## B3O6Sb (#5)
ML-r²SCAN results
ε(0): 9.1

## bilayer GaAsSe4
ML-r2SCAN+rVV10 results
remark: this method failed a lab check
separation work: 0.256 J m⁻²

## KO10Tl7W2 (#1)
ML-r²SCAN results
ion-clamped dielectric constant (r²SCAN): 4.56

## Br2Fr4HgO4Ra2 (#1)
ML-r²SCAN results
electron effective mass: 0.50 m₀

## Fe5Co24 (I-43m)
ML-r²SCAN results
predicted VBM–CBM gap: 0.00 eV

## Ir2ZnZr (#225), (110) facet
ML-r²SCAN results
electron work function: 4.47 eV

## AlGd2O12Sr4Y (#2)
ML-HSE results
predicted VBM–CBM gap: 4.57 eV

## Ca11Te16Se73 glass
ML-r2SCAN with HSE06's shift results
remark: a learned potential made the glass; this method failed a lab check
predicted optical band gap (Tauc): 1.18 eV

## YIn3 on BAs(110)
ML-r²SCAN results
interfacial energy per unit area (γ_int): 0.58 J m⁻²

## N8Ra2Si5 (#31), (100) facet, from the bulk band edges
ML-HSE results
ionization energy: 5.43 eV

## amorphous SiO2/HfO2 with an oxide layer of 75% Tc and 25% Sr
ML-r²SCAN results
remark: a learned potential made the glass; this method failed a lab check; the HfO2 is largely crystalline
ΔVT: -0.530 V

## Cr3C (010) grown on NaYS2 (0001), fit 4
ML-r2SCAN+rVV10 results
remark: this method failed a lab check
interface separation energy: 1.12 J m⁻²

## amorphous La45Nb31Al24 oxide
ML-r2SCAN+rVV10 results
remark: a learned potential made the glass
formation energy: -3.39 eV atom⁻¹

## BGdHgO4 (#62)
ML-r²SCAN results
optical dielectric constant: 4.03

## 1L BiOCl/In (001) interface
ML-r2SCAN+rVV10 results
unrelaxed W_sep: 0.27 J m⁻²

## c-BN (100) grown on CuCl (110)
ML-r2SCAN+rVV10 results
remark: this method failed a lab check
interface separation energy: 1.09 J m⁻²